Rough figures, taken from calculations and perturbed at random.

What does approximate r2SCAN give for the free energy of segregation to grain boundaries of Sc in Ru at 600 K? about -0.80 eV.
For Mo alloyed with Mg (T = 450 K), the free energy of segregation to grain boundaries expected from approximate r2SCAN is about -0.25 eV.
Here the free energy of segregation to grain boundaries for Ag alloyed with Zn (T = 550 K) is given by approximate r2SCAN as 0.16 eV.
System: Ti alloyed with Pb (T = 600 K); functional: approximate r2SCAN; free energy of segregation to grain boundaries: -0.48 eV.
Applied to Pt alloyed with Sn (T = 700 K), approximate r2SCAN gives the free energy of segregation to grain boundaries as -0.48 eV.
If approximate r2SCAN is used for Ta alloyed with Ru (T = 700 K), the resulting free energy of segregation to grain boundaries is -0.24 eV.
